Machine-learning estimates, not calculations

According to surrogate HSE06, a complex of selenium substituting for oxygen and tantalum replacing a hafnium atom in monoclinic HfO2 has a binding energy (positive if they attract) (Fermi level at the host's own trapped hole's level) of -1.85 eV.